Estimates, from a fitted model

Columns: ML-estimated energy gap [electron volts]; ML-estimated characteristic Debye temperature [kelvin]; ML-estimated thermal conductivity [W/(cm K)]; ML-estimated volume per atom [Å³/atom]; ML-estimated ΔH_f [eV/atom]
SrAl2Tl4ZnO11 2.36, 351, 0.0236, 12.48, -1.84
K2ZnGeS4 3.44, 249, 0.0137, 24.6, -1.10
Cd(TaO3)2 (space group P42/mnm) 3.97, 432, 0.0434, 12.17, -2.75
SrCu3PSe5 1.88, 236, 0.0080, 22.3, -0.64
C0.7B0.3 1.83, 882, 0.60, 9.09, 0.11
SrCu2SiS4 3.05, 328, 0.0088, 20.0, -1.09
CdAsSe3 1.77, 182, 0.0091, 25.3, -0.31
CsYSe2 3.16, 218, 0.0179, 32.1, -2.01
K2Cd3B16O28 4.51, 524, 0.0400, 10.85, -2.54
ordered CsAl0.5Ga0.5Se2 3.00, 141, 0.0080, 33.6, -1.29
Nb1.9Re0.1O5 3.14, 451, 0.0291, 14.09, -2.77
BaLiSb0.08As0.92 (space group P63/mmc) 1.27, 260, 0.0171, 27.3, -1.11
Tl2Te0.1S2.9 (space group Ia-3, #206) 1.69, 135, 0.00483, 26.5, -0.23
Cs2Ca3Y3Ag3Se10 2.05, 212, 0.0088, 27.3, -1.67
Mn0.9Al0.1O2 1.32, 632, 0.101, 9.93, -1.96
Yb0.97Ca0.03HCl 1.96, 278, 0.0229, 16.83, -1.70
Ir3RuBr12 1.41, 130, 0.0124, 27.0, -0.44
Sr2Sc2Te3O15 3.79, 405, 0.0351, 13.90, -2.33
TlCu2SbS4 1.15, 241, 0.0164, 22.1, -0.32
SrZnGeSe4 2.45, 222, 0.0104, 26.8, -1.06
VCu3S3.76Se0.24 1.35, 304, 0.0364, 19.52, -0.63
KGaSi 0.97, 324, 0.077, 26.8, -0.20
Y2Br5 1.40, 161, 0.0082, 32.2, -2.06
Cd0.16Mg0.84O 5.32, 714, 0.075, 9.96, -2.79
ordered Rb1.5Li0.5MoO4 4.58, 233, 0.0138, 18.53, -2.23
BiLiOS 1.39, 245, 0.0142, 17.33, -1.23
Na0.11K0.89AsSe2 1.90, 163, 0.0080, 29.5, -0.66
IrH4Er4O10 2.02, 354, 0.0227, 10.67, -2.57
Ba3La0.3Y0.7Nb3O12 (space group R-3, #148) 4.09, 393, 0.0107, 14.44, -3.28
GdDy2ClO4 (space group P4/mmm, #123) 4.89, 329, 0.0291, 16.28, -3.67
EuAgW2O8 3.31, 306, 0.0251, 13.11, -2.35
Lu3Mn2P3O16 2.27, 449, 0.0322, 11.77, -2.92